Ho3Cu3FeP2 (space group Amm2), (010) surface by ML-r²SCAN => work function 3.46 eV
SrZnSb₂ (space group I4/mmm), (118)-oriented surface by ML-r²SCAN => work function 3.65 eV